Rough figures, taken from calculations and perturbed at random

Formula & Space group & Case & Method & Remark & Result \\
\hline
rocksalt MgO & - & aluminum–hydrogen defect pair (Al_Mg–H_i) & approximate HSE & - & binding energy for (Al_Mg-H_i)^{×} from Al_Mg^{•} + H_i′ (> 0 is attractive) 0.8 eV \\
Al2O3 & C2/m & Be migration by the vacancy mechanism, θ-phase, on Al's site, paired with a vacancy of Al, charge -4 & approximate r²SCAN & The guest and the vacancy have formal charges of one sign, so they may repel, and be kept together only by the definition & migration energy (Em) parallel to [0 1 0] 2.29 eV \\
diamond-cubic Ge & Fd-3m & In on Ge's site next to a vacancy of Ge & approximate HSE & - & Ec − ε(2-/-) 0.16 eV \\
bixbyite In2O3 & - & tin–vacancy defect pair (Sn_In–V_O) & approximate HSE & - & binding energy for (Sn_In-V_O)^{•} from Sn_In^{•} + V_O^{•} + e⁻ (> 0 is attractive) 0.13 eV \\
cubic InP & F-43m & beryllium–vacancy defect pair (Be_In–V_In) & approximate HSE & Be_In–v_In(0) can rearrange into a lower defect; the host may rearrange around Be_In–v_In(0); Be_In–v_In can rearrange into a lower defect & ε(3-/0) − Ev 1.03 eV \\
Pt & Fm-3m & Ni migration by the vacancy mechanism, fcc, on Pt's site, paired with a vacancy of Pt & approximate r²SCAN & - & migration barrier in all three dimensions 1.14 eV \\
HfSiO4 & I4_1/amd & phosphorus–phosphorus defect pair (P_Si–P_Si) & approximate HSE & some electrons of P_Si–P_Si(-6) may be the host's own; P_Si–P_Si(-6) may not be converged; the host may rearrange around P_Si–P_Si(-6); some electrons of P_Si(-3) may be the host's own & binding energy for (P_Si-P_Si)′′′′′′ from P_Si′′′ + P_Si′′′ (> 0 is attractive) -1.22 eV \\
h-BN & P6_3/mmc & aluminum–oxygen defect pair (Al_B–O_N) & approximate HSE & - & binding energy for neutral defects (> 0 is attractive) 2.46 eV \\
wurtzite ZnO & P6_3mc & aluminum–vacancy defect pair (Al_Zn–V_O) & approximate HSE & - & binding energy for EF at midgap (> 0 is attractive) -1.56 eV \\
cubic GaAs & - & nitrogen–nitrogen defect pair (N_As–N_As) & approximate HSE & at or just beyond a band edge in HSE06 & ε(2-/0) − Ev 1.83 eV \\
hexagonal La2O3 & P-3m1 & oxygen vacancy & approximate HSE & - & ε(2-/0) − Ev 4.62 eV \\
indium gallium zinc oxide (InGaZnO4) & P2/m & aluminum–lithium defect pair (Al_Ga–Li_Zn), ordered arrangement of the alloy atoms & approximate HSE & - & binding energy for (Al_Ga-Li_Zn)^{•} from Al_Ga^{×} + Li_Zn^{•} (> 0 is attractive) -0.41 eV \\